{"formula": "Hg0.375Zn0.625Te/MgSe0.125Te0.875 on InSb(110)", "xc": "ML-HSE06 with spin–orbit coupling", "remark": "this method failed a lab check", "Ec(MgSe0.125Te0.875) - Ec(Hg0.375Zn0.625Te) [eV]": 1.16}
{"formula": "U3MnSb5", "sg": "P6_3/mcm", "xc": "ML-r²SCAN", "heat of formation [eV per atom]": -0.59}
{"formula": "NaLiCdSe2", "sg": "P3m1", "xc": "ML-r2SCAN+rVV10", "effective mass of electrons [m_0]": 0.174}
{"formula": "K4Pt3S2", "sg": "P-3m1", "case": "neutral sulfur vacancy, S-rich", "xc": "ML-r²SCAN", "energy of formation [eV]": 3.68}